Surrogate-model predictions

compound	symmetry	system	theory	result
α-Al2O3	-	Ta_Al-Zr_Al complex	surrogate HSE06	complex binding energy for total charge +1 1.17 eV
m-HfO2	-	P_Hf-Sn_Hf pair	ML-HSE06	binding energy of the pair in charge state -3 0.24 eV
4H-SiC	-	niobium at a carbon site next to silicon at a carbon site	ML-predicted HSE06	binding energy (positive if they attract) (Nb_C(-1) + Si_C(0) → Nb_C–Si_C(-1)) 0.16 eV
rutile SnO2	-	Cl on the O site next to Ge in place of one Sn atom	ML-predicted HSE06	energy lowering upon pairing, Cl_O(+1) + Ge_Sn(+1) → Cl_O–Ge_Sn(+2) 0.16 eV
monoclinic Ga2O3	-	As on O's site next to Ge on Ga's site	ML-estimated HSE06	E_B (neutral) 2.32 eV
CuAu-I ordered InGaAs2	P-4m2	vacant Ga site with Ba substituting for Ga as its nearest neighbour, an ordered alloy	ML-estimated HSE06	binding energy (positive if they attract) (Fermi level at the valence band's top) 1.49 eV
BN	F-43m	Fe_B-In_B pair	estimated HSE06	Fermi-level-dependent binding energy at the conduction band's bottom 0.13 eV
wurtzite GaN	-	W_Ga-Co_i complex	surrogate HSE06	binding energy (positive if they attract) (W_Ga(+2) + Co_i(+1) → W_Ga–Co_i(+3)) -0.87 eV
diamond cubic Si	Fd-3m	interstitial Cr next to interstitial Cr	ML-HSE06	binding energy of the pair in charge state +1 0.83 eV
monoclinic ZrO2	-	vacancy of Zr next to interstitial F	estimated HSE06	energy lowering upon pairing, v_Zr(-4) + F_i(-1) → v_Zr–F_i(-5) 0.09 eV
2H-AlN	-	substitutional Zn on the Al sublattice paired with a Cr interstitial	surrogate HSE06	stabilization energy of the pair in Zn_Al(-1) + Cr_i(0) → Zn_Al–Cr_i(-1) 0.4 eV
beta-Si3N4	-	1NN complex of Ge at a site normally held by Si with the C_i defect	surrogate HSE06	neutral-state association energy 0.27 eV